A fitted model's guesses for known or invented materials (not first-principles results).

Q: What does ML-RPBE give for the tetragonal Ba-Sr-Zn compound BaSr₄Zn₅ (101) surface (space group P4/mmm)?
A: The RPBE adsorption energy of OH is -1.62 eV.

Q: What does ML-RPBE give for the (100) surface of Ba4IrPb12 (space group Im-3m)?
A: The oxygen adsorption energy calculated with the RPBE functional is -0.14 eV.

Task: estimate the ML-RPBE result for the (001) surface of Sr6RhPd (space group C2/m).
Answer: RPBE adsorption energy of CO -1.11 eV

Q: What does ML-RPBE give for the (010) surface of Ta2Nb2CdBN (space group Amm2)?
A: The nitrogen adsorption energy calculated with the RPBE functional is -1.22 eV.